Estimates, from a fitted model

# ML-estimated transverse velocity [km s⁻¹]; ML-estimated Debye temperature [K]; ML-estimated Young's modulus E [GPa]
IF3, 1.41 170 23
Co5Ge3O11, 3.48 530 180
LiTb(CN2)2, 2.74 380 74
Ca2.97Mg0.03Al0.08Fe1.92Si3O12, 4.83 730 220
LiScSe2 (lithium scandium selenide), 2.67 300 76
F (fluorine), 1.38 160 9
orthorhombic SrCd0.8Cu0.2Sb2 (strontium cadmium copper antimonide) (Pnma, orthorhombic), 1.89 200 54
Mg2Si0.4655Fe0.0245Sn0.5Bi0.01, 3.60 420 90
AlGeCu3, 2.45 310 120
Ba0.42Ni4Sb11.24Sn0.76, 2.38 260 110
Fe5Si0.1Ga0.9Al4, 3.77 530 230
SrNdAgP2 (strontium neodymium silver phosphide), 2.67 290 100
DyCd3P3 (dysprosium cadmium phosphide), 2.46 270 90
CdBiSeO, 1.70 190 62
ZnTiPt2Sb2 (zinc titanium platinum antimonide), 2.17 250 120
Sr2MgAs2 (strontium magnesium arsenide), 2.55 270 66
Mo2O, 2.96 400 220
NiGa2Se4 (nickel gallium selenide), 2.00 220 54
Sb2CSe, 1.65 180 36
hexagonal Ti2AlC0.2N0.8 (P6_3/mmc, hexagonal), 5.3 720 280
Ba0.97Eu0.03 intermetallic, 1.26 110 13
Cu2Ga0.02Ge0.98Se3, 2.06 250 58
Mg2Si0.7821Ge0.0079Sn0.2Sb0.01, 4.28 510 100
GdZn0.7Co0.3O2.968 (gadolinium zinc cobalt oxide), 2.86 400 160
Ba4Bi6O13 (barium bismuth oxide), 1.74 210 57
CuBiTe2 (copper bismuth telluride), 1.51 160 44
hexagonal LiMoFe intermetallic (P6_3/mmc, hexagonal), 2.77 370 120
Ba3Co2Si3O12, 2.99 420 110
Ga3Cu9Sb2Se6S6, 2.31 260 71
RbCe9Mo16O35 (rubidium cerium molybdenum oxide), 2.86 390 150
Cs6Ba3Be2Mo6O26, 1.94 240 42
GeW3, 2.90 410 370